Surrogate-model predictions

At the ML-predicted HSE06 level, zirconium-site lutetium next to a native oxygen interstitial in monoclinic ZrO2 shows a pairing energy (isolated defects minus complex) for Lu_Zr (q = -1) + O_i (q = -2) → (Lu_Zr-O_i) (q = -3) of -0.12 eV.
According to ML-estimated HSE06, molybdenum-site manganese next to molybdenum-site tantalum in 2H-MoS2 (remark: shallow levels aren't counted) has a (0/-) level relative to the valence band maximum of 0.79 eV.